Surrogate-model predictions

## 2H-WS2 in P63/mmc, Nb on W's site next to Sb on W's site
ML-HSE06 results
binding energy (positive if they attract) (Nb_W(-1) + Sb_W(-1) + h⁺ → Nb_W–Sb_W(-1)): -0.26 eV

## bixbyite In2O3 in Ia-3, Si on In's site next to interstitial In
ML-estimated HSE06 results
remark: shallow levels aren't counted
transition level below conduction band (+4/+2): 0.74 eV